crystal  functional  remark  result
Al0.5Ga0.5As0.3125P0.6875/GaP on Al0.3125Ga0.6875As(001)  ML-HSE06 + SOC  this method failed a lab check  valence band discontinuity ΔEv (positive if higher in Al0.5Ga0.5As0.3125P0.6875) -0.2 eV
junction between AlAs and Zn0.4375Cd0.1875Mg0.375Se0.5625Te0.4375, pseudomorphic on InP(001)  ML-HSE06 + SOC  this method failed a lab check  valence band discontinuity ΔEv (positive if higher in AlAs) 0.2 eV
junction between In0.9375Ga0.0625As and In0.3125Al0.6875As0.375Sb0.625, pseudomorphic on InAs(001)  ML-HSE06 + SOC  this method failed a lab check  valence band discontinuity ΔEv (positive if higher in In0.9375Ga0.0625As) -0.2 eV
junction between AlAs0.25Sb0.75 and Al0.875Ga0.125As0.75Sb0.25, pseudomorphic on GaSb(001)  ML-HSE06 + SOC  this method failed a lab check  valence band discontinuity ΔEv (positive if higher in AlAs0.25Sb0.75) 0.1 eV
junction between Al0.5625Ga0.4375As and In0.125Ga0.875As0.9375P0.0625, pseudomorphic on GaAs(110)  ML-HSE06 + SOC  this method failed a lab check  valence band discontinuity ΔEv (positive if higher in Al0.5625Ga0.4375As) -0.4 eV
junction between Si0.15625Ge0.84375 and Si0.78125Ge0.21875, pseudomorphic on Si0.75Ge0.25(110)  ML-HSE06 + SOC  this method failed a lab check  valence band discontinuity ΔEv (positive if higher in Si0.15625Ge0.84375) 0.7 eV
junction between Cd0.125Zn0.875O and Al0.5625Ga0.4375N, pseudomorphic on ZnO(10−10)  ML-HSE06 + SOC  this method failed a lab check  valence band discontinuity ΔEv (positive if higher in Cd0.125Zn0.875O) 0.4 eV
junction between AlP0.375Sb0.625 and AlP, pseudomorphic on InP(001)  ML-HSE06 + SOC  this method failed a lab check  valence band discontinuity ΔEv (positive if higher in AlP0.375Sb0.625) 0.7 eV